ML estimates for possibly hypothetical materials (not first-principles results)

| crystal | symmetry | functional | mean lattice thermal conductivity with one isotope of each element at 300 K by the Boltzmann equation in r2SCAN [W/(m K)] |
|---|---|---|---|
| monoclinic Ga2 Hg1 Se3 | #9 | ML-r2SCAN+rVV10 | 0.9 |
| monoclinic Ag1 Na2 P1 S4 | #4 | ML-r2SCAN+rVV10 | 0.5 |